Wherever a method is named below, the value is a machine-learned estimate of what it would give, not a calculation or measurement. Some random noise has been added.

According to ML-predicted HSE06, the binding energy (energy released when two neutral defects form a neutral pair) for a substitutional Be atom and substitutional Fe on the Ge site side by side in Ge (Fd-3m) equals 0.33 eV.
For Cl occupying one Se site next to an added Hf atom on top of the layer in monolayer WSe2, ML-predicted HSE06 gives the neutral-pair binding energy (positive when the pair is more stable than its separate neutral parts) as 3.1 eV.
The entry for a pair of adjacent defects in SiGe comprising vanadium at a site normally held by Ge and interstitial Ta (remark: all defects neutral) records the ML-predicted HSE06 pairwise binding energy as about 1.68 eV.
ML-predicted HSE06 neutral-pair binding energy for substitutional Re on the Si site with a single B atom replacing Si as its nearest neighbour in SiC (P63mc): 1.24 eV.
Density functional theory with ML-predicted r2SCAN puts the relaxed work of separation (cost per unit area of detaching the film, with the impurity on the more favourable face) for TiN(001) on rhenium diboride-type ReB2(11-20) with S at an areal density of 6.2 nm^-2 where the two meet (remark: not checked against measurements) at 0.7 J/m².
For a system consisting of P occupying one Cu site as a nearest neighbour of a single F atom replacing O in Cu2O (Pn-3m), the ML-predicted HSE06 pair binding strength (energy by which the neutral pair lies below its separate neutral constituents) is 1.9 eV.
Estimated pair binding energy (energy of the isolated neutral defects minus that of the neutral pair) for the first-neighbour pair formed by a single B atom replacing Si and a single Ca atom replacing Si in SiGe, ordered as zinc blende (the real alloy is random) (ML-predicted HSE06): 0.8 eV.
The best-site segregation energy (interface minus semiconductor interior) obtained with ML-predicted r2SCAN for Ni at an interstitial site placed at the alpha-FeSi2-on-Si(001) interface (remark: an idealized interface) is about -1.3 eV.
With the ML-predicted HSE06 functional, the interstitial trapping energy (energy before capture minus energy after, neutral charge states throughout) for the defect in Si (Fd-3m) made by adding a single Al interstitial to the vacancy-centred TeV cluster works out to about 5.1 eV.
